Learned estimates of DFT results:

According to ML-r2SCAN+rVV10, tetragonal ordered Li2Cd0.5Zn0.5S2 (No. 111) (temperature: 300) has a lattice contribution to the thermal conductivity at 300 K (directional average, single isotope per element, r2SCAN + BTE) of 5.5 W m-1 K-1.